Properties predicted by machine learning for real and hypothetical materials

ML-r²SCAN+rVV10 on a learned potential's paths predicts that Se migration by the interstitial mechanism in Rh4Se3 [Pnnm] (path: the easiest) has an activation barrier for hopping of 0.78 eV.

ML-r²SCAN+rVV10 predicts that the Fr_Gd + Gd_Fr antisite pair in GdFrS$_4$ [P4/nbm] (charge: 0) has a formation energy of a close antisite pair of 2.93 eV.

ML-DFT (r2SCAN) predicts that SnGaV$_4$N$_2$ [P-6m2] has a bulk modulus of 144 GPa.

ML-r²SCAN+U gives Cr$_4$CdCoO$_8$ [F-43m] an electron band mass of 1.11 m_0.